Q: What does ML-r²SCAN give for Rh(CN2)F in Cmcm?
A: The Debye velocity is 3.1 km s⁻¹.

Q: What does ML-r²SCAN give for Hf3ZrNb2Sn6 in P-3m1?
A: The Debye velocity is 2.7 km s⁻¹.

Q: What does ML-r²SCAN give for Zn5AlAs in P4/mmm?
A: The Debye velocity is 2.0 km s⁻¹.

Task: estimate the ML-r2SCAN+U result for Fr4Ca3Tl4Cd2Ni3F24 in R-3m.
Answer: Debye velocity 2.1 km s⁻¹

Task: estimate the ML-r²SCAN result for WBi7 in Fm-3m.
Answer: Debye velocity 1.3 km s⁻¹

Q: What does ML-r2SCAN+rVV10 give for LaSrCoGe in R3m?
A: The Debye velocity is 1.7 km s⁻¹.

Task: estimate the ML-r²SCAN result for KSi in I41/acd.
Answer: Debye velocity 2.8 km s⁻¹

Task: estimate the ML-r²SCAN result for Nb6MoIn in Pm-3.
Answer: Debye velocity 3.2 km s⁻¹

Task: estimate the ML-r²SCAN result for Nd2Mo4O15 in P21/c.
Answer: Debye velocity 2.6 km s⁻¹

Q: What does ML-r2SCAN+rVV10 give for GdAs in Fm-3m?
A: The Debye velocity is 3.0 km s⁻¹.

Task: estimate the ML-r²SCAN result for CaCo4P3 in P4/mmm.
Answer: Debye velocity 4.4 km s⁻¹

Q: What does ML-r²SCAN give for CuSiYSe in R3m?
A: The Debye velocity is 3.1 km s⁻¹.

Task: estimate the ML-r²SCAN result for Y6In2CN in Fm-3m.
Answer: Debye velocity 3.9 km s⁻¹

Q: What does ML-r2SCAN+U give for Ag3ScAs2O8 in Aem2?
A: The Debye velocity is 2.3 km s⁻¹.

Q: What does ML-r²SCAN give for Sm3InGa2Sb6 in Pm?
A: The Debye velocity is 2.4 km s⁻¹.

Task: estimate the ML-r²SCAN result for Y5Pd6 in Cmmm.
Answer: Debye velocity 2.1 km s⁻¹

Task: estimate the ML-r²SCAN result for CoSn3 in P4/mmm.
Answer: Debye velocity 2.5 km s⁻¹

Task: estimate the ML-r²SCAN result for MgTiIrNb in F-43m.
Answer: Debye velocity 3.0 km s⁻¹

Task: estimate the ML-r²SCAN result for Ba2BiIrN6 in C2/m.
Answer: Debye velocity 2.1 km s⁻¹

Q: What does ML-r²SCAN give for BaAgSn6 in I213?
A: The Debye velocity is 1.4 km s⁻¹.

Q: What does ML-r²SCAN give for La5Pd3 in Pmn21?
A: The Debye velocity is 1.4 km s⁻¹.

Task: estimate the ML-r²SCAN result for Cd2Cu3Sb3Rh3Au in R-3m.
Answer: Debye velocity 1.9 km s⁻¹

Task: estimate the ML-r²SCAN result for RaB2S6 in Cmce.
Answer: Debye velocity 2.3 km s⁻¹

Q: What does ML-r²SCAN give for NiMo5Se8 in F-43m?
A: The Debye velocity is 2.4 km s⁻¹.

Q: What does ML-r²SCAN give for MgTi2S4 in C2/m?
A: The Debye velocity is 4.2 km s⁻¹.

Task: estimate the ML-r²SCAN result for Ba2Rh2Zn in R-3m.
Answer: Debye velocity 1.4 km s⁻¹

Task: estimate the ML-r²SCAN result for K5Pr4Si4S16F in I-4.
Answer: Debye velocity 2.8 km s⁻¹

Task: estimate the ML-r²SCAN result for LiPd in P63/m.
Answer: Debye velocity 2.5 km s⁻¹

Task: estimate the ML-r2SCAN+rVV10 result for NaSmSe2 in R-3m.
Answer: Debye velocity 2.5 km s⁻¹

Task: estimate the ML-r2SCAN+U result for Li2BiCo3O8 in R-3m.
Answer: Debye velocity 3.8 km s⁻¹

Q: What does ML-r²SCAN give for V3N4In in Pmmm?
A: The Debye velocity is 5.0 km s⁻¹.

Q: What does ML-r²SCAN give for SrCuSbOTe2 in P21/m?
A: The Debye velocity is 2.1 km s⁻¹.